Crystal; Space group; System; Method; Remark; Result
La-Au-Al compound LaAu₂Al₄; No. 62; neutral vacant Au site (VAu), Au-rich; ML-r²SCAN; -; formation energy 2.57 eV
nickel aluminum germanide NiAlGe₂; No. 64; -; ML-r²SCAN; -; estimated band gap 0.00 eV
C-terminated Ti₃AlC(001)–Sb(0001) interface; -; -; ML-r2SCAN+rVV10; this method failed a lab check; interfacial cleavage energy 1.24 J/m^2
Sr₂AlNbO₆ (strontium aluminum niobate); No. 12; -; ML-r²SCAN; without LO-TO splitting; highest-frequency Γ mode without LO–TO splitting 855 cm^-1
Sr₃₆CaY₁₂Hf₃Pd₂₀; No. 217; -; ML-r²SCAN; -; E_f -0.38 eV per atom
Zr2ZnN; P-3m1; (0001) surface; ML-r²SCAN; -; surface formation energy 1.21 J/m^2
MgIr₂ deposited on ZnO(0001); -; -; ML-r2SCAN with HSE06 band edges; this method failed a lab check; electron injection barrier -0.53 eV
Sc-Zr-Ni compound ScZrNi; No. 8; -; ML-r²SCAN; -; E_f -0.29 eV per atom
In₀.₆₈₇₅Ga₀.₃₁₂₅As₀.₈₁₂₅P₀.₁₈₇₅/In₀.₇₅Al₀.₂₅As₀.₁₂₅P₀.₈₇₅ interface (substrate: GaAs(001)); -; -; ML-HSE06 + spin-orbit coupling; this method failed a lab check; valence band offset ΔE_v (positive if lower in In₀.₇₅Al₀.₂₅As₀.₁₂₅P₀.₈₇₅) 0.56 eV
La₂BiO₂(101) on Sr₂Nb₂O₇(010); -; -; ML-r2SCAN+rVV10 with HSE06 band edges; this method failed a lab check; electron injection barrier 0.01 eV
TmAl2B6; P21/m; -; ML-r²SCAN; -; shear modulus G 136 GPa
V-Al compound V₁₃Al₃; No. 38; -; ML-r²SCAN; -; estimated band gap 0.00 eV
zinc copper oxide Zn₃Cu₁₀O₁₀; No. 9; -; ML-r²SCAN; -; r2SCAN electronic dielectric constant 7.54
HoCoGa; Pnma; (100) surface; an ML model of the study of adsorption in HSE06 (starting from r2SCAN's structures); -; O adsorption energy (HSE06) -2.01 eV
HfNi2Si2 on Si(001); -; -; ML-r²SCAN; -; specific interface energy γ_i 1.30 J/m^2
amorphous Si33Ge11Se56; -; -; ML-r2SCAN+D3; a learned potential made the glass; formation energy per atom -0.27 eV per atom
hafnium zirconium nitride Hf₆Zr₃N; No. 166; (0001) face; ML-r²SCAN; -; electron work function 4.33 eV
C9H11ClAs2O4; P21; -; ML-HSE; -; estimated band gap 4.86 eV
tantalum niobium sulfide TaNbS₃; No. 182; (0001) face; ML-r²SCAN; -; surface formation energy 1.24 J/m^2
MgTeS₃; No. 173; -; ML-HSE; -; estimated band gap 2.40 eV
CaWO₄(112)–Zr(0001) interface; -; -; ML-r2SCAN+rVV10 with HSE06 band edges; -; electron injection barrier 0.98 eV
C28O24N2S2; P-1; -; ML-HSE; -; estimated band gap 1.86 eV
cesium ruthenium bromide Cs₃Ru₂Br₉; No. 194; (202̄1) face, from the bulk band edges; ML-HSE; -; ionization potential (IP) 5.99 eV
non-crystalline Hf-Mg-Lu-O (cation ratio Hf:Mg:Lu = 46:27:27); -; -; ML-r2SCAN+rVV10; a learned potential made the glass; E-modulus 135 GPa
Sr2EuOsO6; P21/c; -; ML-HSE; -; estimated band gap 1.74 eV
amorphous Sc45Si34La11Ta10 oxide; -; -; an ML model of a learned potential; -; ρ 4.16 g/cm3
Ba3FeUS6; R-3c; Fe on Ba's site, in the growth that favours it most; ML-r2SCAN with HSE06 band edges; further charges may be stable; defect formation enthalpy with the Fermi energy at midgap 1.60 eV
KAsSe₂; No. 9; -; ML-r²SCAN; -; incompressibility 12.5 GPa
GaAs/Si interface (substrate: Si(001)); -; -; ML-HSE06 + spin-orbit coupling; this method failed a lab check; valence band offset ΔE_v (positive if lower in Si) 0.53 eV
LaAuOSe; No. 4; -; ML-r²SCAN; -; incompressibility 56 GPa
barium arsenide Ba₃As₁₄; No. 14; C at the As position (CAs), in the growth that favours it most; ML-r2SCAN+rVV10 with HSE06 band edges; further charges may be stable; defect formation enthalpy with the Fermi energy at midgap 2.60 eV
niobium chromium carbide Nb₂Cr₂C₃; No. 12; C vacancy diffusion, path: the easiest; ML-r2SCAN on a learned potential's paths; -; E_mig 2.73 eV